Ga4Zn4Mg4Ca5Ba6 in Cmmm, orthorhombic; ML-r2SCAN; predicted band gap E_g 0.00 eV
HfSrHg2F8 in I-4, tetragonal; ML-r2SCAN+rVV10; ΔE_f -3.19 eV/atom
SmRhS3 in Pnma, (100) surface; ML-r2SCAN; surface energy γ 0.91 J/m^2
U2S2Cl4F in Cmmm; ML-r2SCAN+U; ΔE_f -2.13 eV/atom
SnLi2Se3 in Cc, monoclinic, interchange of one Sn atom and one Li atom, charge: 0; ML-r2SCAN+rVV10; defect formation energy E_form of a closely spaced antisite pair 1.52 eV
a-Si0.89Y0.11 (density 2.592 g/cm³); ML-r2SCAN+rVV10 (remark: a learned potential made the glass); Young modulus 119 GPa
Ti2In3N5 (0001) surface in P3, trigonal; ML-r2SCAN; WF 3.99 eV
Ag4Ga8Ca2Ge2Te3S13 in P-1, triclinic; ML-r2SCAN+rVV10; Tr(κ_L)/3 of the isotopically pure material at 300 K (BTE, r2SCAN functional) 0.76 W m⁻¹ K⁻¹
Ga-doped Ir at 850 K; ML-r2SCAN; Gibbs free energy of grain boundary segregation -0.41 eV
Bi2SnTi in I-42d, tetragonal, neutral point defect V_Ti, under titanium-rich conditions; ML-r2SCAN+rVV10; energy of formation 1.09 eV
Sn3La5Se in P63/mcm, hexagonal; ML-r2SCAN; intrinsic resistivity at 300 K 186 μΩ cm
GaPt6Ni in P4/mmm, tetragonal; ML-r2SCAN; intrinsic resistivity at 300 K 23.8 μΩ cm